Rough figures, taken from calculations and perturbed at random.

The valence band discontinuity ΔEv (positive if higher in In0.4375Al0.5625As0.25Sb0.75) that approximate HSE06 + SOC assigns to an In0.4375Al0.5625As0.25Sb0.75/InxAl1−xSb (x = 0.0625) heterostructure, strained to GaSb (001) is about 0.3 eV.
System: diffusion of Ti-site In via Ti vacancies in rutile titania (5- charge state) (remark: The guest and the vacancy have formal charges of one sign, so they may repel, and be kept together only by the definition); functional: approximate r2SCAN; migration barrier for 3D percolation: about 2.1 eV.
For the conduction band discontinuity ΔEc (positive if higher in In0.25Ga0.75N) of the In0.25Ga0.75N-on-GaN(0001) heterointerface, approximate r2SCAN yields about -0.51 eV.
At the approximate r2SCAN level, the binding energy Eb (Si_Al⁺¹ + O_i⁰ ⇌ (Si_Al–O_i)⁺¹, energy cost of separating the pair) for Si on Al's site next to interstitial O in alpha-Al2O3 (R-3c) is 0.0 eV.
The approximate HSE06 + SOC value of the conduction band discontinuity ΔEc (positive if higher in ZnS0.6875Te0.3125) for a Hg0.125Zn0.875S0.5Te0.5/ZnS1−xTex (x = 0.3125) heterostructure, strained to ZnSe (001) is about -0.03 eV.
Going by approximate HSE06, the (+1/0) level's depth below the conduction band minimum for the N-H pair (N_i–H_i) in wurtzite aluminum nitride should be 4.3 eV.
With approximate r2SCAN (VASP, relaxed, k points: 4, spin orbit: False), the electron injection barrier shift for P substituting for Si in plane 5 (site 1, 4 Si neighbors) at the a-Hf0.50Si0.50/Si interface, sample 2 is -0.5 eV.
Approximate r2SCAN puts the migration barrier for 3D percolation for Ar interstitial migration in bixbyite scandia (neutral charge state) at about 2.68 eV.
Entry for the B-on-Ga or B-on-In substitutional defect at the interface of In0.5Ga0.5As on (001) InP (1.43 × 10¹⁴ atoms per square centimeter): approximate HSE06 ΔE_seg (In0.5Ga0.5As bulk → interface) = -0.12 eV.
Applied to the Si-Si pair (Si_Y–Si_Y) in cubic yttria (remark: the host may rearrange around Si_Y–Si_Y(0)), approximate HSE06 gives the binding energy Eb (neutral pair from neutral constituents, energy cost of separating the pair) as 1.79 eV.
The approximate PBE0 result for the (0/-1) level relative to the valence band maximum of the Ti-La pair (Ti_Al–La_Al) in corundum (aluminum oxide) is about 6.8 eV.
The value we adopt for the approximate r2SCAN lowest total energy found for defects 4.98 Å apart minus that of the nearest pair in the +1 charge state of the Mo-C pair (Mo_In–C_O) in c-indium(III) oxide (remark: a level of C_O–Mo_In may be missing) is 2.88 eV.
The table lists the approximate HSE06 binding energy Eb (neutral pair from neutral constituents, energy cost of separating the pair) for Nb on Ti's site next to interstitial H in rutile TiO2 (P42/mnm) (remark: sensitive to the host's soft mode) as 0.22 eV.
For As for Si in plane 1 (site 3, with 4 Ti and 3 Si as neighbours) at a contact of amorphous Ti0.62Si0.38 on Si, sample 2, the approximate HSE06 + SOC E_seg (bulk → site) is -0.84 eV.
In approximate HSE06, the highest saddle-point energy for solute jumps associated with diffusion of C-site Ga via C vacancies in diamond-cubic carbon (2- charge state, unpaired electrons: 1) (remark: r2SCAN's barrier changed by -0.39 eV from the smaller supercell to the larger, so it may not be converged in the cell's size) is about 8.01 eV.
